Neural-network predictions for known or invented materials:

monoclinic ordered In0.75Al0.25N (space group Cm, No. 8), neutral N vacancy (V_N), N-rich / ML-r²SCAN / energy of formation 0.7 eV
CsNbN2 (space group Pbca), neutral N vacancy, N-rich / ML-r²SCAN / energy of formation 3.6 eV